ML estimates for real and hypothetical materials:

At the ML-r2SCAN meta-GGA level, Bi₂WY in P4/nmm shows a bulk modulus of 48 GPa.

At the ML-r2SCAN meta-GGA level, the Te₂ZnZr₆ (0001) surface in P6̄2m shows an adsorption energy of O by r2SCAN of -3.7 eV.

At the ML-r2SCAN meta-GGA level, a neutral Ta vacancy (Vac_Ta) in C₂In₂TaV₂ in P3̄m1 (μ_Ta at the Ta-rich limit) shows a formation energy of 3.9 eV.

At the ML-r2SCAN meta-GGA level, a-Al₁₄.₆Y₁₁.₅Si₇.₇La₄.₆O₆₁.₅ (remark: a learned potential made the glass) shows an estimated gap with tail states of 4.4 eV.